Machine-learning estimates, not calculations

Task: estimate the ML-r²SCAN+rVV10 result for Fm-3m ErAs(100) on P-6m2 WC(10-10).
Answer: interfacial work of separation 2.38 J m-2

Task: estimate the ML-r²SCAN+rVV10 result for a film of hexagonal Cr₂AlC(101̄0) on orthorhombic ZnSb(010) (remark: this method failed a lab check: work of separation).
Answer: interfacial work of separation 1.15 J m-2

Task: estimate the ML-r²SCAN+rVV10 result for a film of tetragonal TiAl₃(001) on cubic RbGeI₃(110) (remark: this method failed a lab check: work of separation).
Answer: interfacial work of separation 1.17 J m-2

Task: estimate the ML-r²SCAN+rVV10 result for ZrO₂(111) (baddeleyite type) covered by Ba(110) (remark: this method failed a lab check: a work of adhesion's change between two substrates).
Answer: interfacial work of separation 0.96 J m-2

Q: What does ML-r²SCAN+rVV10 give for a film of rutile RuO₂(110) on cubic CsCl(110) (remark: this method failed a lab check: work of separation)?
A: The interfacial work of separation is 0.68 J m-2.

Q: What does ML-r²SCAN+rVV10 give for a film of C15 YPt₂(110) on cubic LuPd(110)?
A: The interfacial work of separation is 3.16 J m-2.

Q: What does ML-r²SCAN+rVV10 give for a film of rhombohedral IrF₃(101̄4) on tetragonal AlInP₂(100) [zincblende (110)]?
A: The interfacial work of separation is 2.91 J m-2.

Task: estimate the ML-r²SCAN+rVV10 result for P6222 TaGe2(10-11) on I41md NbAs(001).
Answer: interfacial work of separation 3.77 J m-2

Q: What does ML-r²SCAN+rVV10 give for a film of hexagonal Pd₂Si(112̄1) on tetragonal W₅Si₃(101)?
A: The interfacial work of separation is 3.48 J m-2.

Q: What does ML-r²SCAN+rVV10 give for P-3m1 Sb2Te(0001) on P-62m CaAgAs(0001) (remark: this method failed a lab check: work of separation)?
A: The interfacial work of separation is 0.57 J m-2.

Task: estimate the ML-r²SCAN+rVV10 result for I41/amd Sn(100) on Pm-3m TlBr(110) (remark: this method failed a lab check: work of separation).
Answer: interfacial work of separation 0.42 J m-2

Task: estimate the ML-r²SCAN+rVV10 result for a film of fcc Cu(111) on cubic LaSe(100).
Answer: interfacial work of separation 1.69 J m-2

Task: estimate the ML-r²SCAN+rVV10 result for Fm-3m Pd(110) on Pm-3m NbRh3(100).
Answer: interfacial work of separation 4.54 J m-2

Task: estimate the ML-r²SCAN+rVV10 result for a film of cubic PdCu₃(100) on cubic TiC(100).
Answer: interfacial work of separation 2.71 J m-2

Task: estimate the ML-r²SCAN+rVV10 result for a film of cubic ZrB₁₂(100) on trigonal SiTe₂(011̄1).
Answer: interfacial work of separation 1.56 J m-2

Task: estimate the ML-r²SCAN+rVV10 result for a film of cubic LaRh₂(111) on cubic MgPd(100).
Answer: interfacial work of separation 2.71 J m-2

Q: What does ML-r²SCAN+rVV10 give for Fm-3m NaI(110) on Pna21 ZnCl2(010)?
A: The interfacial work of separation is 0.46 J m-2.

Q: What does ML-r²SCAN+rVV10 give for a film of orthorhombic SrHfO₃(010) on cubic CsF(100)?
A: The interfacial work of separation is 1.63 J m-2.

Q: What does ML-r²SCAN+rVV10 give for a film of cubic LaRu₂(110) on tetragonal CuInS₂(110) (remark: this method failed a lab check: work of separation)?
A: The interfacial work of separation is 2.26 J m-2.

Q: What does ML-r²SCAN+rVV10 give for P4/mbm V3B2(110) on P4/nmm BaHfN2(001) (remark: this method failed a lab check: work of separation)?
A: The interfacial work of separation is 1.84 J m-2.

Task: estimate the ML-r²SCAN+rVV10 result for a film of hexagonal Hf₅Al₃N(101̄0) on cubic FeCo(110).
Answer: interfacial work of separation 4.33 J m-2

Q: What does ML-r²SCAN+rVV10 give for a film of rhombohedral PdCoO₂(011̄5) on C15 MgCu₂(100)?
A: The interfacial work of separation is 3.12 J m-2.

Q: What does ML-r²SCAN+rVV10 give for a film of D022 NbGa₃(101) on tetragonal Hf₃Si₂(110)?
A: The interfacial work of separation is 4.45 J m-2.

Task: estimate the ML-r²SCAN+rVV10 result for Fm-3m Pt(100) on P-62m CaP(10-10) (remark: this method failed a lab check: work of separation).
Answer: interfacial work of separation 3.38 J m-2

Task: estimate the ML-r²SCAN+rVV10 result for Pm-3n Nb3Au(111) on Fm-3m La(111).
Answer: interfacial work of separation 2.94 J m-2

Task: estimate the ML-r²SCAN+rVV10 result for a film of cubic ScB₁₂(110) on hexagonal Cr₂AlC(0001).
Answer: interfacial work of separation 5.14 J m-2

Task: estimate the ML-r²SCAN+rVV10 result for a film of A15 Cr₃Si(110) on trigonal Ti₂O(0001).
Answer: interfacial work of separation 5.47 J m-2

Task: estimate the ML-r²SCAN+rVV10 result for a film of cubic HoTe(100) on cubic KCl(110) (remark: this method failed a lab check: work of separation).
Answer: interfacial work of separation 0.35 J m-2

Q: What does ML-r²SCAN+rVV10 give for a film of cubic ThN(100) on hexagonal Dy(0001)?
A: The interfacial work of separation is 2.16 J m-2.

Task: estimate the ML-r²SCAN+rVV10 result for Fm-3m YB12(111) on P-31m SrSb2O6(11-20) (remark: this method failed a lab check: work of separation).
Answer: interfacial work of separation 2.88 J m-2

Task: estimate the ML-r²SCAN+rVV10 result for a film of hexagonal AuSn(101̄0) on pyrite-type CuS₂(100).
Answer: interfacial work of separation 0.82 J m-2

Q: What does ML-r²SCAN+rVV10 give for a film of tetragonal TiSb₂(110) on orthorhombic As₂SO₆(001) (remark: this method failed a lab check: work of separation)?
A: The interfacial work of separation is 0.79 J m-2.